Surrogate-model predictions

crystal	method	remark	density ρ [g/cm³]
a-W0.79Nb0.21OxNy (N/(N+O) = 0.32)	ML-r2SCAN+rVV10	a learned potential made the glass	6.7